According to ML-r²SCAN+rVV10, thallium(III) sulfide [Cmc21] (T = 300 K) has a v_median of heat-carrying phonons of 1.23 km s⁻¹.
At the ML-r2SCAN level, Ca7Ir7O45Sb2Zr7 [Pmm2] (T = 300 K) shows a v_median of heat-carrying phonons of 2.93 km s⁻¹.
According to ML-r2SCAN, silver bismuth tungstate [I-4] (T = 300 K) has a v_median of heat-carrying phonons of 1.59 km s⁻¹.
At the ML-r2SCAN level, the scandium gallium oxide Sc3GaO6 [P1] (T = 300 K) shows a v_median of heat-carrying phonons of 4.21 km s⁻¹.